Crystal; Space group; Method; Predicted band gap with spin-orbit coupling [eV]
SnPt8Mn2; C2/m, #12; ML-r²SCAN; 0.00